Surrogate-model predictions

rhombohedral FeBO3(10-11) on tetragonal Na2HgO2(001) by surrogate r2SCAN+rVV10 -> work of separation 0.88 J/m²
TiSi2(111) (Fddd) on cubic InSb(110) by surrogate r2SCAN+rVV10 (remark: this method failed a lab check: work of separation) -> work of separation 0.93 J/m²
cubic LiCl(100) on monoclinic SrBi2O4(100) by surrogate r2SCAN+rVV10 -> work of separation 0.3 J/m²
cubic SrF2(111) on orthorhombic TaVO5(010) by surrogate r2SCAN+rVV10 -> work of separation 0.45 J/m²
cubic InP(110) on cubic LiAlGe(110) by surrogate r2SCAN+rVV10 -> work of separation 1.82 J/m²
hexagonal TaB2(10-12) on orthorhombic Zn2SnO4(001) [spinel (100)] by surrogate r2SCAN+rVV10 (remark: this method failed a lab check: work of separation) -> work of separation 2.99 J/m²
hexagonal Sr(0001) on orthorhombic MgB4(100) by surrogate r2SCAN+rVV10 (remark: this method failed a lab check: work of separation) -> work of separation 1.69 J/m²
tetragonal WB(112) on cubic Cu(111) by surrogate r2SCAN+rVV10 -> work of separation 3.45 J/m²